Surrogate-model predictions

crystal, symmetry, case, functional, remark, result
3C-SiC, -, substitutional Ge on the Si sublattice beside a Cr atom occupying a C site, surrogate HSE06, shallow levels aren't counted, +2/+1 level below the conduction band minimum 1.18 eV
wurtzite AlN, P63mc, nearest-neighbor pair of selenium at a nitrogen site and arsenic replacing a nitrogen atom, ML-predicted HSE06, -, "binding energy, neutral complex from neutral partners 0.18 eV"
HfZrO4, Pc, "Al on Hf's site next to a vacancy of O, an ordered alloy", estimated HSE06, -, binding energy (positive if they attract) (Fermi level at mid-gap) 1.21 eV
beta-Si3N4, P63/m, nearest-neighbour configuration of interstitial Na and Y substituting for Si, ML-estimated HSE06, shallow levels aren't counted, location of ε(0/-2) above the valence band edge 5.24 eV
ZrSiO4, I41/amd, vacancy of Si next to a vacancy of Zr, ML-estimated HSE06, -, binding energy (attraction positive) for v_Si(-1) + v_Zr(-4) → v_Si–v_Zr(-5) -0.19 eV
alpha-quartz SiO2, -, Cu atom at an interstitial site beside As substituting for Si, ML-estimated HSE06, shallow levels aren't counted, transition level above valence band (+1/0) 3.1 eV
C, Fd-3m, interstitial C next to interstitial Fe, estimated HSE06, -, equilibrium binding energy at the conduction band's bottom 4.23 eV
CaF2, Fm-3m, "N on F's site next to interstitial vanadium (V, which isn't a vacancy)", estimated HSE06, -, pairing energy (positive means attraction) for N(F)²⁻ + vanadium(i)⁰ -> (N(F)–vanadium(i))²⁻ 0.62 eV
MgO, Fm-3m, Ge on the Mg site paired with substitutional Na on the Mg sublattice, estimated HSE06, -, association energy for Ge_Mg(-2) + Na_Mg(-1) → Ge_Mg–Na_Mg(-3) -0.72 eV
hexagonal GaN, -, nearest-neighbor pair of Y substituting for Ga and Ta substituting for Ga, ML-predicted HSE06, shallow levels aren't counted, ε(+1/0) − E_V 2.96 eV
monoclinic HfO2, -, tellurium at an oxygen site next to a vacant oxygen site, estimated HSE06, shallow levels aren't counted, transition level for 0/-1 relative to the VBM 5.2 eV
monoclinic Ga2O3, -, Zn on Ga's site next to interstitial Be, ML-predicted HSE06, shallow levels aren't counted, ε(+2/+1) referenced to the valence band edge 0.16 eV
alpha-Al2O3, R-3c, complex of a single Be atom replacing Al and a single Mo atom replacing Al at nearest-neighbour separation, ML-predicted HSE06, shallow levels aren't counted, transition level above valence band (+1/0) 3.16 eV
monoclinic ZrO2, -, interstitially diffusing B carrying total charge -1, ML-r2SCAN, -, migration enthalpy 1.67 eV
BAs, F-43m, "migration of interstitial manganese, zinc-blende, charge +1", ML-estimated r2SCAN, -, activation energy for migration 1.82 eV
orthorhombic Si2N2O, -, +1 state of Mo_i, ML-estimated HSE06, -, hopping barrier for long-range diffusion 0.54 eV
C-type Sc2O3, -, one H atom in an interstitial position in the first coordination shell of one N atom in an interstitial position, ML-estimated HSE06, -, complex binding energy for total charge 0 1.16 eV
zinc-blende GaSb, F-43m, Te substituting for Sb next to an interstitial K atom, ML-HSE06, -, binding energy (attraction positive) for Te_Sb(+1) + K_i(+1) + 2 e⁻ → Te_Sb–K_i(0) 0.04 eV
zinc-blende GaAs, -, Se_As substitutional defect and substitutional Sn on the Ga site on neighbouring sites, ML-HSE06, -, neutral-state association energy 0.16 eV
zinc-blende InP, F-43m, Mn occupying one In site and the Na-on-In substitution side by side, ML-HSE06, -, binding energy (positive if they attract) (Mn_In(-1) + Na_In(-2) → Mn_In–Na_In(-3)) -0.53 eV
bulk hexagonal BN, -, nearest-neighbor pair of a Na interstitial and Al at a B site, surrogate HSE06, -, binding energy with pair and constituents neutral 1.61 eV
InGaAs2, -, "interstitially diffusing Zn, q = 0, ordered zinc-blende", ML-estimated r2SCAN, -, migration enthalpy 0.54 eV
zinc-blende GaP, -, interstitial Ni atom and one Cl atom in an interstitial position on neighbouring sites, ML-estimated HSE06, shallow levels aren't counted, 0/-1 transition level relative to the CBM (downward) 1.02 eV
silicon, -, complex of Ge at a Si site and a Sr atom occupying a Si site, ML-estimated HSE06, -, complex binding energy for total charge -2 0.01 eV